Estimates for ideal, clean interfaces

Within surrogate r²SCAN+rVV10, TiAl (101) on top of Ni2B (112) (CuAl2 structure) (remark: this method has passed no lab check, and failed one on pairs that react) is found to have a work of separation of 4.41 J/m².

MoP2 (010) [Cmc21] on ZrS (001) [P4/nmm] was studied in surrogate r²SCAN+rVV10, where its work of separation equals 1 J/m².

Fm-3m Mg2Si(111) on Cmc21 Sr2Nb2O7(010) was studied in surrogate r²SCAN+rVV10, where its work of separation equals 1.02 J/m².

Within surrogate r²SCAN+rVV10, Ti3InN (100) [Pm-3m] on SrTiN2 (001) [P4/nmm] (remark: this method failed a lab check: work of separation) is found to have a work of separation of 1.53 J/m².

ZrS (001) [P4/nmm] on YZn (100) [Pm-3m] was studied in surrogate r²SCAN+rVV10, where its work of separation equals 2.02 J/m².

LaMg2 (111) [Fd-3m] on WS2 (0001) [P63/mmc] was studied in surrogate r²SCAN+rVV10 (remark: this method failed a lab check: work of separation), where its work of separation equals 1.11 J/m².

I4/mcm Mo2B(001) on Pm-3m LaMg(110) was studied in surrogate r²SCAN+rVV10, where its work of separation equals 2.98 J/m².

Within surrogate r²SCAN+rVV10, Fe2O3 (0001) [R-3c] on SbI3 (0001) [R-3] is found to have a work of separation of 0.37 J/m².

Co(0001) on Mo-ended SrMoO3(001) (cubic perovskite structure) was studied in surrogate r²SCAN+rVV10 (remark: this method has passed no lab check, and failed one on pairs that react), where its work of separation equals 2.49 J/m².

YIr2 (110) [Fd-3m] on TaB (010) [Cmcm] was studied in surrogate r²SCAN+rVV10, where its work of separation equals 5.34 J/m².

Pm-3n Nb3Sn(100) on P4/nmm WO3(001) was studied in surrogate r²SCAN+rVV10 (remark: this method failed a lab check: work of separation), where its work of separation equals 2.66 J/m².

Pm-3m YB6(110) on Fm-3m VN(100) was studied in surrogate r²SCAN+rVV10, where its work of separation equals 2.32 J/m².

LiTl (110) [Pm-3m] on Ni3Sn4 (001) [C2/m] was studied in surrogate r²SCAN+rVV10, where its work of separation equals 1.39 J/m².

Within surrogate r²SCAN+rVV10, TiRu (110) [Pm-3m] on BaMg2Sb2 (10-11) [P-3m1] (remark: this method failed a lab check: work of separation) is found to have a work of separation of 1.64 J/m².

CoGa (111) [Pm-3m] on TmTl (111) [Pm-3m] was studied in surrogate r²SCAN+rVV10, where its work of separation equals 3.12 J/m².

Within surrogate r²SCAN+rVV10, W5Si3 (100) [I4/mcm] on Nb (110) [Im-3m] is found to have a work of separation of 3.55 J/m².

RuB2 (110) [Pmmn] on NiB (111) [Cmcm] was studied in surrogate r²SCAN+rVV10, where its work of separation equals 3.38 J/m².

Within surrogate r²SCAN+rVV10, VN (100) [Fm-3m] on Zr2InN (0001) [P63/mmc] is found to have a work of separation of 3.76 J/m².

Pnma NiSi(111) on P-3m1 Sb2Te(0001) was studied in surrogate r²SCAN+rVV10, where its work of separation equals 1.41 J/m².

F-43m NiMnSb(111) on P63/mmc Na3As(0001) was studied in surrogate r²SCAN+rVV10 (remark: this method failed a lab check: work of separation), where its work of separation equals 1.07 J/m².

Within surrogate r²SCAN+rVV10, Tl(0001) on MoN-ended MoN(11−20) (δ-MoN structure) (remark: this method has passed no lab check, and failed one on pairs that react) is found to have a work of separation of 1.52 J/m².

Within surrogate r²SCAN+rVV10, LaB6 (111) [Pm-3m] on Ti3SiC2 (0001) [P63/mmc] is found to have a work of separation of 3.6 J/m².

Pmc21 AlGaN2(010) [wurtzite (10-10)] on I41/amd TaBO4(110) was studied in surrogate r²SCAN+rVV10, where its work of separation equals 1.13 J/m².

PbTiO3 (100) [P4mm] on Nd2S3 (101) [Pnma] was studied in surrogate r²SCAN+rVV10, where its work of separation equals 1.41 J/m².